Surrogate-model predictions

A complex of substitutional strontium on the silicon sublattice and a Zr_Si substitution in α-quartz SiO2 was studied in ML-estimated HSE06 (remark: shallow levels aren't counted), where its thermodynamic charge transition level (-1/-2) from the valence band equals 3.59 eV.
Within estimated HSE06, the Sc_Ga-N_i pair in zinc-blende GaSb (remark: shallow levels aren't counted) is found to have a transition level above valence band (+1/-1) of 0.16 eV.
A complex of an interstitial N atom and one C atom in place of a host Al atom at nearest-neighbour separation in α-Al2O3 was studied in surrogate HSE06 (remark: shallow levels aren't counted), where its transition level above valence band (+4/+3) equals 0.39 eV.
Within ML-predicted HSE06, a complex of a Sr_In substitution and an extra, interstitial hydrogen atom in c-In2O3 (remark: shallow levels aren't counted) is found to have an energy of the +1/0 transition above the valence band top of 0.35 eV.
Ba on Ge's site next to interstitial H in rutile GeO2 was studied in estimated HSE06 (remark: shallow levels aren't counted), where its E(+2/+1) − E_VBM equals 0.22 eV.
A single P atom replacing O with Te at a site normally held by O as its nearest neighbour in bixbyite Y2O3 was studied in ML-HSE06 (remark: shallow levels aren't counted), where its ε(-1/-2) above the valence band maximum equals 5.61 eV.
Be on Mg's site next to interstitial Cu in rock-salt MgO was studied in ML-HSE06 (remark: shallow levels aren't counted), where its thermodynamic +3/+2 level above the valence band equals 0.22 eV.
A complex of Re replacing an In atom and Zn substituting for Ga in InGaZnO4 (P2/m) (an ordered alloy) was studied in surrogate HSE06 (remark: shallow levels aren't counted), where its position of the +1/0 level above the VBM equals 2.45 eV.
Within ML-predicted HSE06, one Li atom in an interstitial position in the first coordination shell of Sc on the Zr sublattice in monoclinic ZrO2 (remark: shallow levels aren't counted) is found to have a +1/0 ionization level above the VBM of 0.39 eV.
The C_As-Sr_Al pair in zinc-blende AlAs was studied in surrogate HSE06 (remark: shallow levels aren't counted), where its (-1/-2) level measured from the valence band maximum equals 1.07 eV.
Within ML-estimated HSE06, the nearest-neighbour configuration of Sb substituting for C and the B_Si substitutional defect in 4H-SiC (remark: shallow levels aren't counted) is found to have a +2/+1 charge-state transition energy above the VBM of 0.13 eV.
Within ML-predicted HSE06, C on S's site next to interstitial Co in sphalerite (ZnS) (remark: shallow levels aren't counted) is found to have a 0/-1 ionization level above the VBM of 1.8 eV.
Within ML-predicted HSE06, the Si_O-Sr_La pair in hexagonal La2O3 (remark: shallow levels aren't counted) is found to have a transition level above valence band (+3/+1) of 2.88 eV.
Re on Ga's site next to interstitial Ga in zinc-blende GaAs (F-43m) was studied in ML-predicted HSE06 (remark: shallow levels aren't counted), where its location of ε(+3/+2) above the valence band edge equals 0.18 eV.
Within ML-estimated HSE06, the 1NN complex of one Ti atom in place of a host Zn atom with the Cl-on-O substitution in wurtzite ZnO (remark: shallow levels aren't counted) is found to have a +3/+2 charge-state transition energy above the VBM of 1.78 eV.
Within ML-estimated HSE06, the nearest-neighbour pair of Ga occupying one N site and a vacant N site in 2H-AlN (remark: shallow levels aren't counted) is found to have a transition level above valence band (+2/+1) of 1.77 eV.
Au on Ge's site next to interstitial Fe in zinc-blende SiGe (F-43m) (an ordered alloy) was studied in ML-estimated HSE06 (remark: shallow levels aren't counted), where its transition level above valence band (+1/0) equals 0.17 eV.
Within surrogate HSE06, As on the Si sublattice adjacent to Mg at a site normally held by Si in silicon (remark: shallow levels aren't counted) is found to have a ε(+1/0) − E_V of 0.16 eV.
An extra, interstitial manganese atom beside a vacant hafnium site in m-HfO2 was studied in ML-predicted HSE06 (remark: shallow levels aren't counted), where its location of ε(+1/-1) above the valence band edge equals 1.95 eV.
Within ML-predicted HSE06, the nearest-neighbour pair of an interstitial Li atom and Cr at an interstitial site in ceria (CeO2) (remark: shallow levels aren't counted) is found to have a position of the +1/0 level above the VBM of 3.29 eV.
Cd on the Si site paired with a Hf_Si substitution in β-Si3N4 (P63/m) was studied in ML-predicted HSE06 (remark: shallow levels aren't counted), where its transition level above valence band (0/-1) equals 0.94 eV.
Pt occupying one Ge site directly beside Au substituting for Ge in germanium was studied in ML-predicted HSE06 (remark: shallow levels aren't counted), where its transition level above valence band (0/-1) equals 0.21 eV.
Within ML-predicted HSE06, the nearest-neighbour configuration of a single Hf atom replacing Al and As on the Al sublattice in rhombohedral LaAlO3 (remark: shallow levels aren't counted) is found to have a ε(+1/-1) above the valence band maximum of 4.57 eV.
Within surrogate HSE06, one Cu atom in an interstitial position and substitutional La on the W site side by side in bulk 2H-WS2 (remark: shallow levels aren't counted) is found to have a ε(0/-1) referenced to the valence band edge of 0.56 eV.
Within surrogate HSE06, Ga substituting for B immediately neighbouring the V_B defect in h-BN (P63/mmc) (remark: shallow levels aren't counted) is found to have a +1/0 ionization level above the VBM of 0.1 eV.
A nearest-neighbor pair of fluorine in place of one selenium atom and boron replacing a tungsten atom in 2H-WSe2 (P63/mmc) was studied in ML-HSE06 (remark: shallow levels aren't counted), where its transition level above valence band (-1/-2) equals 0.81 eV.